Importantly, the ML-estimated static dielectric constant ε(0) of CsHo0.9Pr0.1O2 is 12.

Importantly, the ML-estimated static dielectric constant ε(0) of Li2Cr3B3Te5O23 is 10.

Importantly, the ML-estimated static dielectric constant ε(0) of Ca3O4 is 10.

Importantly, the ML-estimated static dielectric constant ε(0) of SrAl2Ge2O8 is 8.